Within ML-r2SCAN, one manganese and one rhodium atom with their lattice sites swapped in Sc6MnRh5 [Immm] (charge: 0) is found to have an energy to exchange two nearby atoms of 0.23 eV. Within ML-r2SCAN, the Er5Si3–ZnTe(110) interface is found to have an interface energy of -0.47 J/m².